Machine-learning estimates, not calculations

formula, theory, remark, ideal work of separation [J/m2]
Pd4S(100) [P-42_1c]/Hf(10-10) [P6_3/mmc] stack, ML-estimated r2SCAN+rVV10, -, 5.1
NaYS2(0001) [R-3m]/ThOS(001) [P4/nmm] stack, ML-estimated r2SCAN+rVV10, -, 0.3
TmTl(111) [Pm-3m]/Be(10-10) [P6_3/mmc] stack, ML-estimated r2SCAN+rVV10, -, 2.2
Pm-3n Nb3Pt(111) on Fm-3m Cs2PtCl6(111), ML-estimated r2SCAN+rVV10, this method failed a lab check: work of separation, 1.7